Values estimated by a neural network for known or invented materials (not simulated directly).

ZnSrMnF6 (P21212, No. 18) | ML-r2SCAN+U | magnetisation 0.302 T
NpSc2BiTe2 (Cm) | ML-PBEsol | magnetisation 0.022 T
NiSi26P27 (F-43m, No. 216) | ML-r²SCAN | magnetisation 0.009 T
Ta2Fe4ZnSn (P4/mmm, No. 123) | ML-r2SCAN+rVV10 | magnetisation 0.000 T
Ti5AlIn7Cu2Au (P4/mmm, No. 123) | ML-r²SCAN | magnetisation 0.010 T
Mn2Sc2O7 (Fd-3m) | ML-r2SCAN+rVV10 | magnetisation 0.604 T
Rb2MnVS4 (Fddd, No. 70) | ML-r2SCAN+rVV10 | magnetisation 0.055 T
CaFeScO4 (P21/c, No. 14) | ML-r2SCAN+U | magnetisation 0.001 T